Machine-learning estimates, not calculations

When the C_Si-P_O complex in α-quartz SiO2 is calculated with ML-predicted HSE06 (remark: shallow levels aren't counted), the energy of the +1/0 transition below the conduction band bottom is 4.13 eV. When the Zn_Ga substitutional defect adjacent to substitutional B on the Ga site in β-Ga2O3 is calculated with ML-estimated HSE06 (remark: shallow levels aren't counted), the 0/-1 level below the conduction band minimum is 2.93 eV. When an extra, interstitial F atom beside a B_Ge substitution in diamond-cubic Ge (Fd-3m) is calculated with estimated HSE06 (remark: shallow levels aren't counted), the 0/-2 transition level relative to the CBM (downward) is 0.17 eV. When a single Si interstitial with Mn substituting for C as its nearest neighbour in 4H-SiC is calculated with surrogate HSE06 (remark: shallow levels aren't counted), the +3/+2 transition level relative to the CBM (downward) is 2.87 eV. When S on the O site beside Li at a Zr site in monoclinic ZrO2 is calculated with ML-predicted HSE06 (remark: shallow levels aren't counted), the depth of the -1/-3 level below the CBM is 2.36 eV. When the Ba_Sc-Ca_Sc pair in bixbyite Sc2O3 is calculated with surrogate HSE06 (remark: shallow levels aren't counted), the transition level below conduction band (-1/-2) is 4.23 eV. When In on Al's site next to In on Al's site in alpha-Al2O3 (R-3c) is calculated with ML-HSE06 (remark: shallow levels aren't counted), the distance of the 0/-2 level below the conduction band is 0.58 eV. When a vacancy left by a missing Ge atom paired with one C atom in an interstitial position at nearest-neighbour distance in zinc-blende SiGe (F-43m) (an ordered alloy) is calculated with ML-predicted HSE06 (remark: shallow levels aren't counted), the -1/-2 transition level relative to the CBM (downward) is 0.25 eV. When a nearest-neighbor pair of a W atom occupying a Si site and a Mn_Si substitution in HfSiO4 (I41/amd) is calculated with estimated HSE06 (remark: shallow levels aren't counted), the charge transition level (-2/-3) below the conduction band minimum is 0.82 eV. We ran ML-predicted HSE06 on a complex of niobium in place of one indium atom and a selenium atom occupying a phosphorus site in cubic InP (F-43m) (remark: shallow levels aren't counted) and found that its transition level below conduction band (+2/+1) is 0.92 eV. When iodine at an antimony site paired with indium at a gallium site in zinc-blende GaSb is calculated with surrogate HSE06 (remark: shallow levels aren't counted), the ε(+2/0) measured down from the conduction band edge is 0.22 eV. When Al substituting for Zr paired with substitutional In on the Zr site at nearest-neighbour distance in HfZrO4 (Pc) (an ordered alloy) is calculated with estimated HSE06 (remark: shallow levels aren't counted), the energy of the 0/-2 transition below the conduction band bottom is 4.12 eV.